Surrogate-model predictions

* ferroelectric orthorhombic HfO2, Mg on Hf's site next to Re on Hf's site: ML-estimated HSE06 binding energy (positive if they attract) (Mg_Hf(-2) + Re_Hf(-4) → Mg_Hf–Re_Hf(-6)) -1.07 eV